Surrogate-model predictions for materials that may not exist (not calculations)

[ML-r²SCAN] OsIrSiP7 [P21]: max. piezo charge constant d (shear mode) = 1.0 pC/N
[ML-r²SCAN] tetragonal Ag₂InBS₄ [I-4]: birefringence = 0.06
[ML-r²SCAN+rVV10] monoclinic Ir₂TaTe₆ [C2/m]: maximum spin moment within an atomic sphere = 0.3 μ_B
[ML-r²SCAN+rVV10] tetragonal MgY₂Se₄ [I-4], 300 K: phonon thermal diffusivity = 1.0 mm²/s
[ML-r²SCAN] orthorhombic Zr₃Al₂Cu [Cmmm]: stiffness matrix element C44 = 73 GPa
[ML-r²SCAN] orthorhombic SrLaLiS₃ [Pnma]: pressure derivative of the band gap = -33 meV/GPa
[ML-r²SCAN] tetragonal Cu₂GeSe₄ [I-42m]: ε2 at 1.25 eV excluding the intraband (Drude) term = 4.6
[ML-r²SCAN] tetragonal Ti₂Pd₉Au [P-42₁m]: smallest principal value of unscreened ħω_p = 2.6 eV